Estimated by a model fitted to DFT

surrogate r2SCAN+rVV10 gives MnPd(110) (P4/mmm) with a ScSi(001) (Cmcm) overlayer a W$_{sep}$ of 2.85 J/m^2.
surrogate r2SCAN+rVV10 gives V$_{5}$Si$_{3}$(100) (I4/mcm) with a HfRu(110) (Pm$\bar{3}$m) overlayer a W$_{sep}$ of 4.29 J/m^2.
surrogate r2SCAN+rVV10 predicts that Ir$_{3}$Si$_{4}$(100) (Pnma) with a HfW$_{2}$(100) (Fd$\bar{3}$m) overlayer has a W$_{sep}$ of 4.58 J/m^2.
surrogate r2SCAN+rVV10 gives Nb$_{2}$GaC(0001) (P6$_{3}$/mmc) with a Pa(110) (I4/mmm) overlayer a W$_{sep}$ of 4.38 J/m^2.